Surrogate-model predictions

Fm-3m Ni (110) on I-42d CuGaTe₂ (110) by ML-predicted r²SCAN+rVV10 (remark: this method failed a lab check: work of separation) → work of separation 2.53 J m-2